# Values estimated by a neural network for possibly hypothetical materials (not simulated directly)

When P-3m1 Ta2C(0001) on Fm-3m ZrO2(111) is calculated with ML-r2SCAN+rVV10 with HSE06 band edges (remark: this method failed a lab check), the Schottky barrier to the conduction band is 1.04 eV.

When the hexagonal AuSn(10-10)/monoclinic Ca₃WO₆(001) interface is calculated with ML-r2SCAN+rVV10 with HSE06 band edges (remark: this method failed a lab check), the Schottky barrier to the conduction band is 0.85 eV.

When the (0001) surface of TlScSe2 (space group P63/mmc) is calculated with ML-DFT (r2SCAN), the IP is 4.01 eV.

When BaRaSc₂Al₂Te₈ (space group F222) is calculated with ML-DFT (r2SCAN), the CBM effective mass is 0.59 m0.

We ran ML-r2SCAN with HSE06's shift on In₂₇Ga₂₀Ge₆Te₄₇ glass (remark: a learned potential made the glass; this method failed a lab check) and found that its estimated Tauc optical gap is 0.71 eV.

We ran ML-r2SCANh on CsSi₆O₂(CN₂)₃Cl₁₅ (space group Cm) and found that its optical permittivity ε_opt is 2.33.

We ran ML-r2SCAN+rVV10 with HSE06 band edges on Zn(0001) on top of β-gallia-structured Al₂O₃(100) and found that its Schottky barrier to the conduction band is 2.68 eV.

When Ba₃Th₂Zr₄Cd₃N₁₂ (space group Cmcm) is calculated with ML-DFT (r2SCAN), the mh* is 1.09 m0.

We ran ML-r2SCAN+rVV10 with HSE06 band edges on F(S) in francium indium sulfide (FrIn₅S₈) (space group C2/m) (remark: further charges may be stable) and found that its transition level ε(+/0) measured from the VBM is 2.13 eV.

When Ca3Zr2Se7 (space group I4/mmm) (at 300 K) is calculated with ML-DFT (r2SCAN), the phonon thermal conductivity of the isotopically pure crystal is 1.89 W/(m K).

We ran ML-hybrid DFT (HSE06) on iridium platinum oxide (IrPt₃O₈) (space group Pmc2₁) and found that its E_form is -0.55 eV/atom.

We ran ML-hybrid DFT (HSE06) on MoP₂O₆ (space group C2/c) and found that its estimated E_gap is 2.91 eV.

We ran ML-r2SCAN+rVV10 on amorphous Ta63Zn34Te3 oxide (remark: a learned potential made the glass) and found that its formation energy per atom is -2.65 eV/atom.

When TiIr on GaN(000-1) is calculated with ML-r2SCAN with HSE06 band edges (remark: this method failed a lab check), the Schottky barrier to the conduction band is 0.70 eV.

When technetium tin oxide (TcSn₂O₄) (space group Imma) is calculated with ML-r2SCAN+U, the CBM effective mass is 1.56 m0.

We ran ML-r2SCAN+rVV10 with HSE06 band edges on Cu₃Au(111)/1L HfS₂ (remark: this method failed a lab check) and found that its Schottky barrier to the conduction band is 0.27 eV.

When hafnium manganese arsenide (HfMnAs₂) (space group P-6m2) is calculated with ML-DFT (r2SCAN), the E_form is -0.76 eV/atom.

When Be₃Au in contact with a-ZrO₂ is calculated with ML-DFT (r2SCAN) (remark: a learned potential made the glass; this method failed a lab check), the eWF is 3.74 eV.

When Sr₅InGa₅ intermetallic (space group P-6m2) is calculated with ML-DFT (r2SCAN), the electrical resistivity at 300 K is 78 μΩ cm.

We ran ML-r2SCAN+U and HSE06 on cesium nickel fluoride (Cs₂NiF₄) (space group C2/m) and found that its optical permittivity ε_opt is 2.30.

When GaMo7Pd32 (space group C2/c) is calculated with ML-DFT (r2SCAN), the Drude plasma frequency is 2.40 eV.

When the (010) surface of PbTeO3 (space group P21/c) (from the bulk band edges) is calculated with ML-hybrid DFT (HSE06), the IP is 6.17 eV.

When the β-(AlₓGa₁₋ₓ)₂O₃ (x = 0.25)/β-AlInₓGa₁₋ₓO₃ (x = 0.5) heterojunction, coherently strained to (010)-oriented β-Ga₂O₃ is calculated with an ML model of a dielectric-dependent hybrid + SOC (remark: this method failed a lab check), the ΔEc (β-AlIn₀.₅Ga₀.₅O₃ relative to β-Al₀.₅Ga₁.₅O₃) is -0.44 eV.

When a Rh₂P contact on GaP(001) is calculated with ML-r2SCAN with HSE06 band edges (remark: this method failed a lab check), the Schottky barrier to the conduction band is 1.19 eV.